# Estimates from a network trained on simulations for known or invented materials (not first-principles results)

* triclinic gadolinia (P-1), Gd–O exchange defect, charge: 0: ML-r²SCAN defect formation energy E_form of a closely spaced antisite pair 9.24 eV
* (100)-oriented monoclinic CrP4O12 surface (P21), from the bulk band edges: ML-HSE E_vac − E_VBM 10.08 eV
* (0001)-oriented hexagonal AuLi3 surface (P63/mmc): ML-r²SCAN work function φ 3.06 eV
* rhombohedral MgZrSe3 (R-3): ML-HSE predicted band gap 1.78 eV
* melt-quenched amorphous 42.9Al2O3–31.4ZnO–25.7SiO2 (mol%): ML-r2SCAN+rVV10 (remark: a learned potential made the glass) elastic modulus (E) 119 GPa
* (001)-oriented orthorhombic Mo15O37 surface (Fmmm): ML-r²SCAN F adsorption energy (r2SCAN) -1.07 eV
* triclinic C15H24N2Se4 (P1): ML-r2SCAN+rVV10 E_f -0.07 eV/atom
* Ag2Sr(CO3)2 (R-3m): ML-r²SCAN E_f -1.50 eV/atom
* (0001)-oriented hexagonal Cu3Cd surface (P63/mmc): ML-r²SCAN surface energy σ 1.11 J/m^2
* tetragonal MgBeSe2 (I-42d), V_Se: ML-DD-RSH-CAM (remark: further charges may be stable) (+1/0) CTL above the VBM 2.54 eV
* (011)-oriented monoclinic gallium metaphosphate surface (P21/c): ML-r²SCAN surface energy σ 0.92 J/m^2
* SrHfxTi1−xO3 (x = 0.5)–LaAlO3 heterointerface, coherently strained to (001)-oriented KNbO3: an ML model of a dielectric-dependent hybrid + spin-orbit coupling (remark: this method failed a lab check) CBO (LaAlO3 − SrHf0.5Ti0.5O3) 0.71 eV
* orthorhombic nickel metasilicate (Pbca): ML-r²SCAN static relative permittivity 7.1
* InxAl1−xAs (x = 0.875)–InxGa1−xAs (x = 0.75) heterointerface, coherently strained to (001)-oriented InAs: ML-HSE06 + spin-orbit coupling (remark: this method failed a lab check) CBO (In0.75Ga0.25As − In0.875Al0.125As) -0.15 eV
* monoclinic lanthanum niobate (C2/c): ML-r²SCAN electronic contribution to the dielectric constant 4.45
* (111)-oriented tetragonal In3Te2Se surface (I4/mmm): ML-r²SCAN surface energy σ 0.26 J/m^2
* triclinic C9H12Cl2O3Sn (P-1): ML-r2SCAN+rVV10 m_e* 4.5 m_e
* cubic MnFeRuRh (F-43m): ML-r²SCAN modulus of elasticity in shear 102 GPa
* monoclinic Ba2LaBiO6 (C2/m), Cl_O, under the most favorable growth conditions for the defect: ML-r2SCAN with HSE06 band edges (remark: further charges may be stable) midgap formation energy 1.61 eV
* orthorhombic tin tetraborate (Pmn21), Si_B, under the most favorable growth conditions for the defect: ML-r2SCAN with HSE06 band edges (remark: further charges may be stable) midgap formation energy 1.92 eV
* cubic Na3SmSb2 (Ia-3): ML-HSE06 with spin-orbit coupling where it matters, averaged at 300 K, over all directions HSE06 mean hole effective mass m_h* 0.83 m_e
* (4-3-11)-oriented rhombohedral lithium sulfate surface (R-3): an ML model of the study of adsorption in HSE06+D4 (starting from r2SCAN+rVV10's structures) ΔE_ads of O (HSE06-D4) 3.37 eV
* triclinic LiBi2Ge3O8(OH) (P-1), (100) surface: ML-r²SCAN E_vac − E_VBM 6.54 eV
* orthorhombic Cs2Al2O5 (Cmcm): ML-r²SCAN modulus of elasticity in shear 18.9 GPa